Estimates for ideal, clean interfaces

ML-predicted r2SCAN+rVV10 predicts that P3121 Se(10-10) on Pm-3m K3AuO(110) has an interfacial work of separation of 0.49 J/m².
ML-predicted r2SCAN+rVV10 gives a Mo(110) (Im-3m)/Mo₃Ga(110) (Pm-3n) junction an interfacial work of separation of 5 J/m².
ML-predicted r2SCAN+rVV10 gives a Ta₂C(01-11) (P-3m1)/IrO₂(110) (P4₂/mnm) junction an interfacial work of separation of 3.82 J/m².
ML-predicted r2SCAN+rVV10 predicts that a TaB(001) (Cmcm)/SrNb₄O₆(001) (P4/mmm) junction has an interfacial work of separation of 2.45 J/m².
ML-predicted r2SCAN+rVV10 predicts that an InTe(100) (Fm-3m)/V₅Si₃(110) (I4/mcm) junction has an interfacial work of separation of 2.2 J/m².
ML-predicted r2SCAN+rVV10 gives R-3m RbLuS2(0001) on P63mc ZnS(0001)A an interfacial work of separation of 0.24 J/m².
ML-predicted r2SCAN+rVV10 gives a SrCaSi(001) (Pnma)/MgB₉N(0001) (R-3m) junction an interfacial work of separation of 1.51 J/m².
ML-predicted r2SCAN+rVV10 predicts that Cmcm Pd3S(001) on C2/m SrBi2O4(100) (remark: this method failed a lab check: work of separation) has an interfacial work of separation of 0.87 J/m².
ML-predicted r2SCAN+rVV10 gives a Cu(110) (Fm-3m)/V₂B₃(010) (Cmcm) junction an interfacial work of separation of 3.95 J/m².
ML-predicted r2SCAN+rVV10 predicts that a CoPt(101) (P4/mmm)/Y₂GeO₅(110) (C2/c) junction (remark: this method failed a lab check: work of separation) has an interfacial work of separation of 1.33 J/m².
ML-predicted r2SCAN+rVV10 predicts that a ZrTe(10-11) (P-6m2)/NbSe₂(0001) (P6₃/mmc) junction has an interfacial work of separation of 1.74 J/m².
ML-predicted r2SCAN+rVV10 gives Fd-3m PrMg2(111) on F-43m GaN(111)A (remark: this method failed a lab check: work of separation) an interfacial work of separation of 3.5 J/m².
ML-predicted r2SCAN+rVV10 gives a Zr(10-11) (P6₃/mmc)/Sr₃V₂O₈(0001) (R-3m) junction (remark: this method failed a lab check: work of separation) an interfacial work of separation of 1.37 J/m².
ML-predicted r2SCAN+rVV10 predicts that Fd-3m LiZn(100) on Pca21 PtGeSe(010) (remark: this method failed a lab check: work of separation) has an interfacial work of separation of 1.62 J/m².
ML-predicted r2SCAN+rVV10 predicts that a Pt₃Si(10-1) (C2/m)/Ta₂C(01-11) (P-3m1) junction has an interfacial work of separation of 3.63 J/m².
ML-predicted r2SCAN+rVV10 gives a Ni₃Sn₄(001) (C2/m)/CuAu(101) (P4/mmm) junction an interfacial work of separation of 2.16 J/m².
ML-predicted r2SCAN+rVV10 gives a ZrB₂(0001) (P6/mmm)/SrRuO₃(100) (Pnma) junction an interfacial work of separation of 4.03 J/m².
ML-predicted r2SCAN+rVV10 gives a Mo(100) (Im-3m)/Nb(100) (Im-3m) junction an interfacial work of separation of 5.3 J/m².
ML-predicted r2SCAN+rVV10 predicts that a Co₂MnAl(111) (Fm-3m)/CdAs₂(100) (I4₁22) junction (remark: this method failed a lab check: work of separation) has an interfacial work of separation of 2.48 J/m².
ML-predicted r2SCAN+rVV10 gives a Mo(110) (Im-3m)/GaSe(0001) (P6₃/mmc) junction (remark: this method failed a lab check: work of separation) an interfacial work of separation of 1.19 J/m².
ML-predicted r2SCAN+rVV10 predicts that Pm-3m ErMg(110) on Cmcm HfSi2(010) has an interfacial work of separation of 3.07 J/m².
ML-predicted r2SCAN+rVV10 gives a Nb₂C(100) (Pnma)/BaI₂(001) (Pnma) junction (remark: this method failed a lab check: work of separation) an interfacial work of separation of 1 J/m².
ML-predicted r2SCAN+rVV10 gives P6/mmm NbAu2(10-11) on P63/mmc Co(0001) an interfacial work of separation of 3.85 J/m².
ML-predicted r2SCAN+rVV10 predicts that an YSi₂(101) (I4₁/amd)/Ag₂BaGeS₄(110) (I-42m) junction (remark: this method failed a lab check: work of separation) has an interfacial work of separation of 1.48 J/m².
ML-predicted r2SCAN+rVV10 predicts that a SrCO₃(100) (Pnma)/Cr₂O₃(0001) (R-3c) junction has an interfacial work of separation of 1.11 J/m².
ML-predicted r2SCAN+rVV10 gives La(001) on BaO(001) (rock salt structure) (remark: this method failed a lab check: a work of adhesion's change between two substrates) an interfacial work of separation of 0.99 J/m².
ML-predicted r2SCAN+rVV10 predicts that a Ni₅Ge₃(110) (C2)/Pd(100) (Fm-3m) junction has an interfacial work of separation of 3.76 J/m².
ML-predicted r2SCAN+rVV10 gives an IrO₂(100) (P4₂/mnm)/BaBiO₃(111) (C2/m) junction (remark: this method failed a lab check: work of separation) an interfacial work of separation of 2.22 J/m².
ML-predicted r2SCAN+rVV10 gives P-3m1 Co2AlSi2(11-20) on P42/mnm RuO2(110) an interfacial work of separation of 2.66 J/m².
ML-predicted r2SCAN+rVV10 predicts that P6222 NbSi2(10-10) on C2/m HgCdO2(11-1) (remark: this method failed a lab check: work of separation) has an interfacial work of separation of 2.67 J/m².
ML-predicted r2SCAN+rVV10 predicts that R-3m LaCuO2(01-12) on Pmn21 Cu3AsS4(110) has an interfacial work of separation of 0.55 J/m².
ML-predicted r2SCAN+rVV10 predicts that P21/m PbTi3O7(101) on Fd-3m Si(111) has an interfacial work of separation of 1.51 J/m².